Machine-learning estimates, not calculations

V2MoO8(010) [Cmm2]/Cu2ZnSnS4(100) [I-4] interface by ML-estimated r2SCAN+rVV10 → work of separation W_sep 0.32 J m⁻²
CaMg2Sb2(10-11) [P-3m1]/MgF2(101) [P42/mnm] interface by ML-estimated r2SCAN+rVV10 → work of separation W_sep 0.65 J m⁻²
LaH2(111) [Fm-3m]/NiSb(0001) [P63/mmc] interface by ML-estimated r2SCAN+rVV10 → work of separation W_sep 2.83 J m⁻²
Ca(100) [Fm-3m]/NaTmS2(10-14) [R-3m] interface by ML-estimated r2SCAN+rVV10 (remark: this method failed a lab check: work of separation) → work of separation W_sep 1.38 J m⁻²
CuSe2(101) [Pnnm]/W(100) [Im-3m] interface by ML-estimated r2SCAN+rVV10 → work of separation W_sep 4.64 J m⁻²
ThNi2(0001) [P6/mmm]/TiSi2(001) [Cmcm] interface by ML-estimated r2SCAN+rVV10 → work of separation W_sep 4.42 J m⁻²
quartz-type SiO2(0001) with a CoAl(110) overlayer by ML-estimated r2SCAN+rVV10 (remark: this method failed a lab check: a work of adhesion's change between two substrates) → work of separation W_sep 0.24 J m⁻²
BiTi8O7(010) [Cmmm]/LaB6(111) [Pm-3m] interface by ML-estimated r2SCAN+rVV10 → work of separation W_sep 1.13 J m⁻²
SmRh(110) [Pm-3m]/SiO2(01-11) [P3221] interface by ML-estimated r2SCAN+rVV10 (remark: this method failed a lab check: work of separation) → work of separation W_sep 2.49 J m⁻²
V(110) on PdSi(011) (MnP structure) by ML-estimated r2SCAN+rVV10 (remark: this method has passed no lab check, and failed one on pairs that react) → work of separation W_sep 3.91 J m⁻²
Fm-3m HgPo(110) on P63/mmc AuSn(0001) by ML-estimated r2SCAN+rVV10 → work of separation W_sep 1.57 J m⁻²
P4/nmm CuMnAs(001) on Fm-3m HoS(100) by ML-estimated r2SCAN+rVV10 → work of separation W_sep 1.85 J m⁻²